Estimates, from a fitted model

# ML-estimated work function [eV]
As0.916Pd0.16Ni1.84 [P6/mmm, No. 191], 4.8
Zn1.47Ga0.53N2 [P6_3mc, No. 186], 4.7
Ga6Lu3Zr10, 3.7
Zn1.59Sn0.41N2, 4.6
B2La, 2.3
CuPdO2, 5.7
AlCe2V3, 2.9
Zr0.6Ti0.4Te2, 5.2